Estimated by a model fitted to DFT

We ran surrogate HSE06 on interstitial Hf diffusion in 3C-silicon carbide in F-43m (2+ charge state) and found that its migration barrier is 1.99 eV.